{"compound": "TlI", "space_group": "Cmcm", "method": "ML-r2SCAN+rVV10", "zero-point vibrational energy (ZPVE) [meV/atom]": 12.1}
{"compound": "CuP2O4", "space_group": "P42/mbc", "method": "ML-r2SCAN", "zero-point vibrational energy (ZPVE) [meV/atom]": 84}
{"compound": "Ta3Al2", "space_group": "P42/mnm", "method": "ML-r2SCAN", "zero-point vibrational energy (ZPVE) [meV/atom]": 39.4}
{"compound": "La12Mg3Te14S7", "space_group": "P1", "method": "ML-r2SCAN", "zero-point vibrational energy (ZPVE) [meV/atom]": 24.0}
{"compound": "ZnCaIn4O8", "space_group": "R3m", "method": "ML-r2SCAN", "zero-point vibrational energy (ZPVE) [meV/atom]": 58.4}
{"compound": "Fr2HgO2", "space_group": "I4/mmm", "method": "ML-r2SCAN", "zero-point vibrational energy (ZPVE) [meV/atom]": 29.9}
{"compound": "HgZnS2", "space_group": "P-4m2", "method": "ML-r2SCAN+rVV10", "zero-point vibrational energy (ZPVE) [meV/atom]": 33.5}
{"compound": "Ca2HgCdSe4", "space_group": "I-42m", "method": "ML-r2SCAN+rVV10", "zero-point vibrational energy (ZPVE) [meV/atom]": 23.9}
{"compound": "CsAsSe2", "space_group": "Cc", "method": "ML-r2SCAN", "zero-point vibrational energy (ZPVE) [meV/atom]": 20.2}
{"compound": "Ta18Bi5Se10", "space_group": "Ima2", "method": "ML-r2SCAN", "zero-point vibrational energy (ZPVE) [meV/atom]": 26.6}
{"compound": "MgRh2O4", "space_group": "Fd-3m", "method": "ML-r2SCAN", "zero-point vibrational energy (ZPVE) [meV/atom]": 74.6}
{"compound": "Ag5HgGePS8", "space_group": "P21/c", "method": "ML-r2SCAN", "zero-point vibrational energy (ZPVE) [meV/atom]": 34.7}
{"compound": "CaAu3Al7", "space_group": "R-3c", "method": "ML-r2SCAN", "zero-point vibrational energy (ZPVE) [meV/atom]": 37.0}
{"compound": "MoAs", "space_group": "Pnma", "method": "ML-r2SCAN", "zero-point vibrational energy (ZPVE) [meV/atom]": 35.3}
{"compound": "La3ThO6I", "space_group": "Cmcm", "method": "ML-r2SCAN", "zero-point vibrational energy (ZPVE) [meV/atom]": 47.5}
{"compound": "HoPt3", "space_group": "Pm-3m", "method": "ML-r2SCAN", "zero-point vibrational energy (ZPVE) [meV/atom]": 21.3}
{"compound": "ThOS", "space_group": "P4/nmm", "method": "ML-r2SCAN", "zero-point vibrational energy (ZPVE) [meV/atom]": 45.7}
{"compound": "RbAlO2", "space_group": "R-3c", "method": "ML-r2SCAN", "zero-point vibrational energy (ZPVE) [meV/atom]": 68.2}
{"compound": "LaCrWO6", "space_group": "P-31c", "method": "ML-r2SCAN+U", "zero-point vibrational energy (ZPVE) [meV/atom]": 67.8}
{"compound": "NdTaMg", "space_group": "P-6m2", "method": "ML-r2SCAN", "zero-point vibrational energy (ZPVE) [meV/atom]": 24.3}
{"compound": "Ba6Co2Ge4Te4As", "space_group": "Cmcm", "method": "ML-r2SCAN+rVV10", "zero-point vibrational energy (ZPVE) [meV/atom]": 20.5}
{"compound": "KAgThO3", "space_group": "Cmcm", "method": "ML-r2SCAN+rVV10", "zero-point vibrational energy (ZPVE) [meV/atom]": 44.9}
{"compound": "YPd3Al7", "space_group": "R-3c", "method": "ML-r2SCAN", "zero-point vibrational energy (ZPVE) [meV/atom]": 40.6}
{"compound": "HfOSe", "space_group": "P213", "method": "ML-r2SCAN", "zero-point vibrational energy (ZPVE) [meV/atom]": 46.5}
{"compound": "Tm5SiSb2", "space_group": "P-1", "method": "ML-r2SCAN+rVV10", "zero-point vibrational energy (ZPVE) [meV/atom]": 22.8}
{"compound": "KCaVO4", "space_group": "P212121", "method": "ML-r2SCAN", "zero-point vibrational energy (ZPVE) [meV/atom]": 64.1}
{"compound": "Sm2BeO4", "space_group": "Pna21", "method": "ML-r2SCAN", "zero-point vibrational energy (ZPVE) [meV/atom]": 70.6}
{"compound": "ICl", "space_group": "Cmcm", "method": "ML-r2SCAN+rVV10", "zero-point vibrational energy (ZPVE) [meV/atom]": 20.9}
{"compound": "Ba2InPaO6", "space_group": "R-3", "method": "ML-r2SCAN", "zero-point vibrational energy (ZPVE) [meV/atom]": 47.1}
{"compound": "ScFe", "space_group": "Pm-3m", "method": "ML-r2SCAN", "zero-point vibrational energy (ZPVE) [meV/atom]": 30.0}
{"compound": "K2AlH2F8", "space_group": "P21/c", "method": "ML-r2SCAN+U", "zero-point vibrational energy (ZPVE) [meV/atom]": 84}
{"compound": "BaAuSF", "space_group": "Cmme", "method": "ML-r2SCAN", "zero-point vibrational energy (ZPVE) [meV/atom]": 28.8}